| crystal | theory | remark | E_v(first layer) - E_v(second layer) [eV] |
|---|---|---|---|
| Bi0.5La0.5ScO3/YScO3 heterojunction, coherently strained to (001)-oriented NdScO3 | an ML model of a dielectric-dependent hybrid + spin-orbit coupling | this method failed a lab check | 0.70 |